These calculated values have been blurred a little, so none is exact

{"compound": "SiC", "space_group": "P63mc", "system": "mobile interstitial Sb in the +3 charge state, 4H", "method": "approximate HSE06", "migration energy (within the (0 0 1) plane) [eV]": 3.85}